A fitted model's guesses for real and hypothetical materials.

amorphous scandium tantalum silicon oxide (Sc0.47Ta0.27Si0.26O1.9); ML-r²SCAN+rVV10 (remark: a learned potential made the glass); formation energy -3.34 eV/atom
a-LaZrAlON (18.9 at.% La, 13.7 at.% Zr, 10.3 at.% Al, 28.5 at.% O and 28.5 at.% N); ML-r²SCAN+rVV10 (remark: a learned potential made the glass); formation energy -2.52 eV/atom
amorphous Hf57Y43 oxide; ML-r²SCAN+rVV10 (remark: a learned potential made the glass); formation energy -3.77 eV/atom
a-SiCaON (36.6 at.% Si, 1.1 at.% Ca, 38 at.% O and 24.3 at.% N); ML-r²SCAN+rVV10 (remark: a learned potential made the glass); formation energy -2.12 eV/atom
a-Al-La-B-O (cation ratio Al:La:B = 64:23:13); ML-r²SCAN+rVV10 (remark: a learned potential made the glass); formation energy -3.29 eV/atom
amorphous La3P alloy; ML-DFT (r2SCAN) (remark: a learned potential made the glass); formation energy -0.72 eV/atom
a-Te-Sb-S (33 at.% Sb and 13 at.% S, balance Te); ML-r²SCAN+rVV10 (remark: a learned potential made the glass); formation energy -0.02 eV/atom
amorphous lead strontium zirconium aluminum oxide (Pb0.55Sr0.33Zr0.08Al0.04O1.1); ML-r²SCAN+rVV10 (remark: a learned potential made the glass); formation energy -2.13 eV/atom
a-Sb-Se-Zr (29 at.% Se and 16 at.% Zr, balance Sb); ML-r²SCAN+rVV10 (remark: a learned potential made the glass); formation energy -0.34 eV/atom
amorphous Zr94Mg6 oxide; ML-r²SCAN+rVV10 (remark: a learned potential made the glass); formation energy -3.63 eV/atom
a-MgHfON (54 at.% Mg, 1.1 at.% Hf, 22.5 at.% O and 22.5 at.% N); ML-r²SCAN+rVV10 (remark: a learned potential made the glass); formation energy -1.62 eV/atom
amorphous Si61Al26Ta13 oxide; ML-r²SCAN+rVV10 (remark: a learned potential made the glass); formation energy -3.00 eV/atom
a-P-Se-Hf (26 at.% Se and 23 at.% Hf, balance P); ML-r²SCAN+rVV10 (remark: a learned potential made the glass); formation energy -0.74 eV/atom
amorphous Zr68Nb32 oxide; ML-r²SCAN+rVV10 (remark: a learned potential made the glass); formation energy -3.38 eV/atom
melt-quenched amorphous Zn–In–Si–O (31 at.% Zn, 7.6 at.% In, 6.3 at.% Si and 55.1 at.% O); ML-r²SCAN+rVV10 (remark: a learned potential made the glass); formation energy -1.86 eV/atom
a-S-Te-Ge (31 at.% Te and 12 at.% Ge, balance S); ML-r²SCAN+rVV10 (remark: a learned potential made the glass); formation energy -0.01 eV/atom
amorphous lanthanum yttrium titanium oxide (La0.42Y0.32Ti0.26O1.63); ML-r²SCAN+rVV10 (remark: a learned potential made the glass); formation energy -3.70 eV/atom
a-Te-Ge-S-As (35 at.% Ge, 7 at.% S and 6 at.% As, balance Te); ML-r²SCAN+rVV10 (remark: a learned potential made the glass); formation energy 0.03 eV/atom
a-Ta-Zn-O (cation ratio Ta:Zn = 85:15); ML-r²SCAN+rVV10 (remark: a learned potential made the glass); formation energy -2.90 eV/atom
amorphous Fe36B43Ni21; ML-DFT (r2SCAN) (remark: a learned potential made the glass); formation energy -0.05 eV/atom
amorphous zirconium hafnium aluminum oxide (Zr0.55Hf0.23Al0.22O1.89); ML-r²SCAN+rVV10 (remark: a learned potential made the glass); formation energy -3.59 eV/atom
a-C:H (41 at.% H, mass density 1.848 g cm⁻³); ML-r²SCAN+rVV10 (remark: a learned potential made the glass); formation energy 0.16 eV/atom
amorphous In24Ge5Te71; ML-r²SCAN+rVV10 (remark: a learned potential made the glass); formation energy -0.15 eV/atom
amorphous Zn66Ga15In12Sn7 oxide; ML-r²SCAN+rVV10 (remark: a learned potential made the glass); formation energy -1.68 eV/atom
a-Si0.437C0.38N0.183:H (29 at.% H, mass density 2.510 g cm⁻³); ML-r²SCAN+rVV10 (remark: a learned potential made the glass); formation energy -0.20 eV/atom
amorphous hafnium lead germanium gallium oxide (Hf0.42Pb0.23Ge0.2Ga0.15O1.695); ML-r²SCAN+rVV10 (remark: a learned potential made the glass); formation energy -2.65 eV/atom
amorphous Sn72Mg15In9Mn4 oxide; ML-r²SCAN+rVV10 (remark: a learned potential made the glass); formation energy -1.92 eV/atom
amorphous Zr52Ta48 oxide; ML-r²SCAN+rVV10 (remark: a learned potential made the glass); formation energy -3.34 eV/atom
amorphous Lu44Al34Ti22 oxide; ML-r²SCAN+rVV10 (remark: a learned potential made the glass); formation energy -3.51 eV/atom
a-GaMgON (24 at.% Ga, 23.1 at.% Mg, 40.8 at.% O and 12.2 at.% N); ML-r²SCAN+rVV10 (remark: a learned potential made the glass); formation energy -2.00 eV/atom
amorphous Si-doped TiO2 (20 cation % Si); ML-r²SCAN+rVV10 (remark: a learned potential made the glass); formation energy -3.21 eV/atom
amorphous Co-B-Nb alloy (20 at.% B and 17 at.% Nb, balance Co); ML-DFT (r2SCAN) (remark: a learned potential made the glass); formation energy -0.04 eV/atom